# Values estimated by a neural network for possibly hypothetical materials (not simulated directly)

Co2NiIn in P4mm, (110) surface by ML-r²SCAN => Ead of H using r²SCAN -0.56 eV
orthorhombic magnesium chromite (MgCr₂O₄) in Ima2, No. 46, V(Mg) (q = 0), Mg-rich by ML-r2SCAN+U => defect formation enthalpy ΔHf 6.38 eV
amorphous indium silicon barium oxide (In₀.₄₅Si₀.₃Ba₀.₂₅O₁.₅₂₅) by ML-r2SCAN+rVV10 (remark: a learned potential made the glass) => Young's modulus (Y) 66 GPa
amorphous phosphorus boron barium oxide (P₀.₅₆B₀.₃₅Ba₀.₀₉O₂.₀₁₅) by ML-r²SCAN (remark: a learned potential made the glass) => total dielectric constant (electronic + ionic) 5.27
TbSnGe in Cmcm, Ge and Sn on each other's sites, charge: 0 by ML-r²SCAN => close anti-site pair energy 0.31 eV
rhombohedral BiScS₃ in R3m, No. 160, (011̄2) surface by ML-r²SCAN => surface energy γ 0.45 J/m²
AgFe2AsS2 in I-4m2, Sr on Ag's site by ML-HSE06 (remark: further charges may be stable) => transition level ε(+1/0) measured from the VBM 1.21 eV
Sr2HfSe3S in Immm by ML-r2SCAN and r2SCAN+rVV10 => optical dielectric constant 6.72